Estimated by a model fitted to DFT

Within ML-predicted HSE06, substitutional Ti on the Hf sublattice beside C on the O site in hafnon (HfSiO4) is found to have a binding energy (attraction positive) for C_O(-1) + Ti_Hf(-1) → C_O–Ti_Hf(-2) of 0.65 eV.
Within estimated HSE06, a nickel interstitial beside titanium on the germanium site in quartz-type GeO2 (remark: shallow levels aren't counted) is found to have a +1/0 level relative to the VBM of 2.86 eV.
Within ML-estimated HSE06, the Zn_Hf substitutional defect directly beside Re occupying one Zr site in HfZrO4 (Pc) (an ordered alloy) (remark: shallow levels aren't counted) is found to have a transition level for -2/-3 relative to the VBM of 4.82 eV.
The first-neighbour pair formed by the F-on-O substitution and Ga substituting for O in ceria (CeO2) (Fm-3m) was studied in surrogate HSE06 (remark: shallow levels aren't counted), where its ε(+2/+1) measured down from the conduction band edge equals 1.3 eV.
In on Ga's site next to interstitial Cr in zinc-blende GaAs was studied in ML-HSE06, where its energy released by the reaction In_Ga(0) + Cr_i(+2) → In_Ga–Cr_i(+2) equals 0.05 eV.
Within surrogate HSE06, the first-neighbour pair formed by the F interstitial and the S_O substitutional defect in beta-Ga2O3 is found to have a binding energy of the neutral pair of 0.83 eV.
Within ML-predicted HSE06, Ti at a Si site paired with a Li atom at an interstitial site in β-Si3N4 (P63/m) is found to have a binding energy (positive if they attract) (Fermi level at the valence band's top) of 0.18 eV.
Vacancy-mediated Mn_Cd (V_Cd partner) in the 0 charge state in CdTe (zinc-blende) was studied in ML-r2SCAN, where its rate-limiting migration barrier equals 1.41 eV.
Al on Ca's site next to Ti on Ca's site in fluorite CaF2 was studied in ML-HSE06 (remark: shallow levels aren't counted), where its +2/+1 charge-state transition energy above the VBM equals 5.94 eV.
Within ML-HSE06, the first-neighbour pair formed by Co at an interstitial site and the Nb-on-Y substitution in cubic Y2O3 is found to have a charge-neutral pair binding energy of 0.53 eV.
Within ML-predicted HSE06, the Ga_In-Hf_In complex in zinc-blende InP is found to have a neutral complex dissociation energy of -0.01 eV.
Within ML-estimated HSE06, the Ge_Ga-Li_i complex in wurtzite GaN is found to have a neutral complex dissociation energy of -0.47 eV.
Within surrogate HSE06, Mn on Al's site next to interstitial Li in θ-Al2O3 (remark: shallow levels aren't counted) is found to have a +1/0 level relative to the VBM of 2.53 eV.
Within ML-estimated HSE06, the 1NN complex of Ge on the Si sublattice with the Sb_C substitutional defect in 4H-SiC is found to have a pair binding energy for a Fermi level at the conduction band's bottom of -0.14 eV.
The +1 state of the Br_O-V_O pair in ZnO (P63mc) (wurtzite) was studied in ML-estimated HSE06, where its long-range migration barrier equals 2.71 eV.
Within ML-r2SCAN, substitutional Sr on the Si sublattice diffusing with a Si vacancy in the -4 charge state in Si (diamond-cubic) is found to have a long-range migration barrier of 2.66 eV.
The complex formed by a nitrogen interstitial and an interstitial vanadium atom in 2H-AlN was studied in ML-HSE06 (remark: shallow levels aren't counted), where its trap level E<sub>t</sub> − E<sub>v</sub> (+/0) equals 3.14 eV.
Hf atom at an interstitial site with charge +4 in cuprite Cu2O was studied in surrogate HSE06, where its hopping barrier for long-range diffusion equals 1.21 eV.
A nearest-neighbor pair of a vacancy on the zinc site and oxygen on the selenium site in zinc-blende ZnSe (F-43m) was studied in ML-predicted HSE06, where its binding energy of the complex formed via O_Se(0) + v_Zn(0) → O_Se–v_Zn(0) equals 0.49 eV.
Fe substituting for Hf paired with Sn on the Hf sublattice at nearest-neighbour distance in monoclinic HfO2 was studied in ML-estimated HSE06 (remark: shallow levels aren't counted), where its transition level above valence band (+1/0) equals 0.75 eV.
Within surrogate HSE06, N(i)^+1 in zinc-blende ZnTe is found to have a kinetic barrier to long-range diffusion of 0.95 eV.
Y on Si's site next to interstitial K in α-quartz SiO2 was studied in surrogate HSE06 (remark: shallow levels aren't counted), where its +2/+1 level, VBM-referenced equals 0.36 eV.
Within ML-predicted HSE06, Si migration by the interstitial mechanism in In2O3 (Ia-3) (bixbyite, charge +2) is found to have a long-range migration barrier of 1.67 eV.
C in place of one N atom next to Zn on the B site in bulk hexagonal BN was studied in ML-predicted HSE06 (remark: shallow levels aren't counted), where its transition level for -1/-2 relative to the VBM equals 3.95 eV.